Surrogate-model predictions

1. FeSi-structured CoSi(110)–Zr(0001) interface: ML-predicted r2SCAN+rVV10 (remark: this method has passed no lab check, and failed one on pairs that react) separation work 3.9 J/m^2